Surrogate-model predictions

* 4H-SiC (P6₃mc, No. 186), C-In pair (C_Si–In_Si): estimated HSE (remark: shallow levels aren't counted) acceptor ionization energy (0/−) 0.67 eV
* cubic InP (F4̄3m, No. 216), B-Ga pair (B_In–Ga_P): surrogate HSE (remark: shallow levels aren't counted) (+/0) defect level above the top of the valence band 0.61 eV
* 2H-MoS2 (P63/mmc), Ga on S's site next to W on Mo's site: estimated HSE (remark: shallow levels aren't counted) (+/0) defect level above the top of the valence band 0.26 eV
* 2H-WSe₂ (P6₃/mmc, No. 194), Li-N pair (Li_W–Nᵢ): surrogate HSE (remark: shallow levels aren't counted) acceptor ionization energy (0/−) 0.59 eV
* InGaZnO₄ (P2/m, No. 10), Y-F pair (Y_In–Fᵢ), alloy with ordered site occupancy: ML-HSE (remark: shallow levels aren't counted) acceptor ionization energy (0/−) 0.95 eV
* diamond cubic Si, Be-Cl pair (Beᵢ–Clᵢ): ML-estimated HSE (remark: shallow levels aren't counted) (+/0) defect level above the top of the valence band 1.13 eV
* m-ZrO₂, Ga-Se pair (Ga_Zr–Se_O): surrogate HSE (remark: shallow levels aren't counted) (+/−) defect level above the top of the valence band 2 eV
* hexagonal GeO₂, As-Li pair (As_Ge–Li_Ge): ML-HSE (remark: shallow levels aren't counted) (2+/+) defect level above the top of the valence band 0.7 eV